Output of a DFT surrogate for materials that may not exist (not simulated directly).

- CaFe₂Sb₃Pd₆Au (space group I4/mmm): ML-r2SCAN estimated band gap 0.00 eV